Approximate values: calculated results with some random noise added.

System: substitutional Bi on the Ge site at the GaAs/Ge(001) interface (1.55×10¹⁴ cm⁻²); functional: approximate HSE06; segregation energy (from the interior of Ge): 0.00 eV.
Estimated binding energy (positive if they attract) (Ti_Hf(-1) + Zr_Hf(0) → Ti_Hf–Zr_Hf(-1)) for Ti on Hf's site next to Zr on Hf's site in HfO2 (Pca21) (approximate HSE06): about 0.3 eV.
Approximate r2SCAN puts the top of the highest hop in which the guest moves for Vac(Ni)-mediated Ga(Ni) diffusion in fluorite-type NiSi2 (remark: In r2SCAN the search met a form with two or more host atoms on other elements' sites, 3.3 eV under the path's top; The r2SCAN search in 96 sites also met a path whose top is at only about 3.0 eV) at 0.8 eV.
When Sb substituting for Si in plane 4 (site 6, 4 Si neighbors) at the a-Ti0.50Si0.50/Si interface, wide sample 6 is treated with approximate r2SCAN (VASP, unrelaxed), the segregation energy from the bulk is -0.4 eV.
The table lists the approximate PBE0 binding energy (positive if they attract) (Al_Ge(-1) + Al_Ge(-1) → Al_Ge–Al_Ge(-2)) for an aluminum–aluminum defect pair (Al(Ge)–Al(Ge)) in alpha-quartz GeO2 (P3121, #152) as about -1.0 eV.
For a silicon–hafnium defect pair (Si(Al)–Hf(Al)) in alpha-Al2O3 (R-3c, #167), the metastable transition level above valence band (-2/-3) at the approximate HSE06 level of theory is 8.1 eV.
The top of the highest hop in which the guest moves that approximate r2SCAN assigns to Vac(Al)-mediated Sc(Al) diffusion in AlN (-3 charge state) is about 1.66 eV.
In this work, the energy relative to the main interface site (in place of Ge, in the third atomic layer of Ge) for Si in place of Ge at the interface of GaAs on Ge(001) (1.55×10¹⁴ per cm²) at the approximate r2SCAN level is about 0.1 eV.
For a zinc–calcium defect pair (Zn(Al)–Ca(Al)) in alpha-Al2O3 (R-3c, #167) (remark: the host may rearrange around Ca_Al–Zn_Al(+1)), the approximate r2SCAN transition level above valence band (+1/0) is about -0.19 eV.
Note on a HgZnS (Hg content 56.25%)/ZnSe heterostructure, strained to ZnSe (001): electron barrier from the first layer into the second with approximate HSE06 with spin–orbit coupling is 1.3 eV.
For GaP(110) [F-43m]/SnO2(110) [P42/mnm], we find the approximate r2SCAN+rVV10 with HSE06 band edges valence offset (film less substrate) to be 2.07 eV.
If you need the binding energy (positive if they attract) (Zr_Si(0) + Cu_i(+1) → Zr_Si–Cu_i(+1)) for a copper–zirconium defect pair (Cu(i)–Zr(Si)) in alpha-quartz SiO2 (P3221, #154), approximate r2SCAN gives about 0.3 eV.
The approximate HSE06 with spin–orbit coupling value of the hole barrier from the first layer into the second for an InAsSb (Sb content 81.25%)/InAsSb (Sb content 68.75%) heterostructure, strained to In0.8125Al0.1875Sb (001) (remark: a layer has next to no gap) is about 0.0 eV.
With exchange and correlation described by approximate HSE06, the metastable transition level below conduction band (+1/0) for C on O's site next to Ga on Al's site in alpha-Al2O3 (R-3c) is about 5.3 eV.
The valence offset (film less substrate) that approximate r2SCAN+rVV10 with HSE06 band edges assigns to Ba2CaWO6(110) [I4/m]/Sr2TiO4(001) [I4/mmm] is about -0.2 eV.
Q: What is the approximate r2SCAN upper bound on the migration barrier (in all three dimensions) for Vac(Ti)-mediated Au(Ti) diffusion in hcp Ti? A: 0.4 eV.
